Estimates, from a fitted model

Table. ML-estimated formation enthalpy [eV per atom].
SiRh2 | -0.72
NbZn5N5 | -0.43
ScSeF | -2.9
MgV3 [Pm-3m] | 0.09
PbSiS3 | -0.73
Ho2Ga4Se9 | -1.2
As0.72Sb0.28 | -0.03
DyFO | -4.2
CaSe6O13 | -1.2
Hg3Dy | -0.45
K13C2 | 0.09
Li0.66In1.34 | -0.22
PdCoO3 | -0.9
Pt15FeMn4Ca2 | -0.51
HgBi3S3Cl4 | -0.68
Nb4P3 | -0.9
CdRbH3 | -0.13
Al2CdCo | -0.28
Ge3As2 | -0.05
CaRu | 0.02
FeAl5O9 | -3.1
P2O4 | -2.2
Zn2In2RuS7 | -0.74
Ir2Eu | -0.58
Zr0.7Ti0.3H1.96 | -0.54
NH4GaMo2O8 | -1.5
BiS (bismuth monosulfide) [Fm-3m, #225] | -0.28
TaO4 | -2.0
Ta0.9Nb0.1C0.996 | -0.74
Re2P0.99As0.01 | -0.28
La2Ca4O | -1.0
PdW3 [Pm-3n] | 0.05